Estimated by a model fitted to DFT

[ML-predicted r2SCAN+rVV10] Pnma CoB(001) on I-42m Ag2ZnSnS4(103) (remark: this method failed a lab check: work of separation): W_sep = 2.38 J/m²
[ML-predicted r2SCAN+rVV10] trigonal MgI2(0001)/zinc-blende AlSb(111)B: W_sep = 0.2 J/m²
[ML-predicted r2SCAN+rVV10] Im-3m W(110) on F-43m GaAs(110) (remark: this method failed a lab check: work of separation): W_sep = 2.8 J/m²
[ML-predicted r2SCAN+rVV10] Pm-3m Ni3Si(100) on P63/mmc PdTe(10-11): W_sep = 2.86 J/m²